Compound & Space group & Functional & in-plane (ab) electron effective mass [m0] \\
\hline
Ca2MnSnO6 & R3 & ML-r2SCAN+U & 1.06 \\
Fr4AcH3Cl2F2 & R3m & ML-r2SCAN+rVV10 & 0.54 \\
SbSeI (antimony selenoiodide) & P42$_{1}$2, #90 & ML-r2SCAN+rVV10 & 0.40 \\
rubidium strontium lead fluoride (Rb$_{3}$Sr$_{2}$PbF$_{9}$) & P$\bar{3}$m1, #164 & ML-r2SCAN & 1.02 \\
Cs2CaF6 & I4/mmm & ML-r2SCAN & 13.9 \\
Cs$_{2}$Pb(SeO$_{3}$)$_{2}$ & R$\bar{3}$m, #166 & ML-r2SCAN & 0.47 \\
lanthanum silver cadmium phosphide (LaAgCdP$_{2}$) & P3m1, #156 & ML-r2SCAN & 0.57 \\
POF$_{3}$ (phosphorus oxyfluoride) & P4$_{2}$/mnm, #136 & ML-r2SCAN+rVV10 & 0.67 \\